According to ML-r2SCAN meta-GGA, Hf-doped Ti at 900 K has a grain boundary segregation free energy of -0.14 eV.
According to ML-r2SCAN meta-GGA, a film of ErGa3 on BeTe (001) has a γ_int of -0.07 J/m2.
At the ML-r2SCAN+U and HSE06 level, neodymium ferrite (NdFeO3) (space group R-3c, rhombohedral) shows a high-frequency relative permittivity of 5.17.
At the ML model of the study of adsorption in HSE06 (starting from r2SCAN's structures) level, a (1 0 1)-oriented surface of Hf3Ge2Sb4 (space group Pnma, orthorhombic) shows a ΔE_H* (HSE06) of -0.69 eV.
According to ML-r2SCAN meta-GGA, LaThBe3VN6 (space group P2/c) has a predicted VBM–CBM gap of 1.79 eV.
According to ML-r2SCAN with HSE06 band edges, RhSn2 on H-terminated diamond(111) (remark: this method failed a lab check) has an n-type SBH of 4.82 eV.
According to ML-r2SCAN+rVV10, a (0 1 0)-oriented surface of Fr2SrF4 (space group Cmce, orthorhombic) has a surface energy γ of 0.27 J/m2.
At the ML-r2SCAN meta-GGA level, amorphous HfO2 covered by crystalline CdRh, with 7 interfacial O atoms per nm² (remark: a learned potential made the glass) shows an ideal work of separation with unrelaxed surfaces of 2.71 J/m2.
At the ML-r2SCAN meta-GGA level, Ba3Ca12Ga2P12 (space group Pnma, orthorhombic) (T/K = 300) shows a phonon thermal conductivity of the isotopically pure crystal of 1.47 W/(m K).
According to ML-HSE06 hybrid DFT, C32H20Cl4Cu2N2O8 (space group C2/m, monoclinic) has a predicted VBM–CBM gap of 2.94 eV.
At the ML-r2SCAN+rVV10 level, R3m Ga3PO7 (11-20)/Pnnm RuP2 (001) (remark: this method failed a lab check) shows a separation work of 2.06 J/m2.
According to ML-r2SCAN meta-GGA, a (0 1 0)-oriented surface of Mg7Ni23Au4 (space group Cmmm, orthorhombic) has an electron work function of 4.55 eV.